Ge (110)/La₃Sn₇ interface by ML-r²SCAN with HSE06 band edges (remark: this method failed a lab check) -> electron Schottky barrier 0.6 eV
RhSi on O-terminated diamond(111) by ML-r²SCAN with HSE06 band edges (remark: this method failed a lab check) -> electron Schottky barrier 3.0 eV
Si (001)/Rh₂P interface, with Au segregated at the interface by ML-r²SCAN with HSE06 band edges (remark: this method failed a lab check) -> electron Schottky barrier 0.6 eV
ZrNi2Si2 on H-terminated diamond(111) by ML-r²SCAN with HSE06 band edges (remark: this method failed a lab check) -> electron Schottky barrier 4.7 eV
diamond (111)/Pd₂As interface by ML-r²SCAN with HSE06 band edges (remark: this method failed a lab check) -> electron Schottky barrier 4.2 eV
Lu5Si3 on Si(110), with segregated N by ML-r²SCAN with HSE06 band edges (remark: this method failed a lab check) -> electron Schottky barrier 0.3 eV
3C-SiC (110)/TiC interface by ML-r²SCAN with HSE06 band edges (remark: this method failed a lab check) -> electron Schottky barrier 0.3 eV
GaSb (001)/MoAl₅ interface by ML-r²SCAN with HSE06 band edges (remark: this method failed a lab check) -> electron Schottky barrier 0.3 eV
AlGaN₂ (0001)/WNi₄ interface by ML-r²SCAN with HSE06 band edges (remark: this method failed a lab check) -> electron Schottky barrier 1.8 eV
SiGe (001)/YIr₂ interface by ML-r²SCAN with HSE06 band edges (remark: this method failed a lab check) -> electron Schottky barrier 0.6 eV
AlN (0001)/TiZn₂ interface by ML-r²SCAN with HSE06 band edges (remark: this method failed a lab check) -> electron Schottky barrier 2.5 eV
MoNi3 on Si(001) by ML-r²SCAN with HSE06 band edges (remark: this method failed a lab check) -> electron Schottky barrier 0.5 eV